Surrogate-model predictions:

According to ML-r²SCAN, Y3Pu8Hg3SeS8 [R3m, No. 160] has a width of the photon-energy range with hyperbolic dispersion of 0.000 eV. At the ML-r²SCAN level, Ca8SnSb2Pd10 [P21/c, No. 14] shows a width of the photon-energy range with hyperbolic dispersion of 0.000 eV.